Machine-learning estimates, not calculations

Within surrogate HSE06, Ga on In's site next to interstitial Cl in bixbyite In2O3 is found to have a reaction energy gain for Ga_In(+1) + Cl_i(+1) → Ga_In–Cl_i(+2) of 0.27 eV.
Within surrogate HSE06, B on Al's site next to In on Al's site in w-AlN is found to have a binding energy of the neutral pair of 0.18 eV.
Within estimated HSE06, W atom at an interstitial site in the +2 charge state in bulk 2H-MoS2 is found to have a long-range migration barrier of 1.42 eV.
C substituting for Si paired with As substituting for Si at nearest-neighbour distance in 3C-SiC was studied in ML-predicted HSE06, where its binding energy, neutral complex from neutral partners equals 0.04 eV.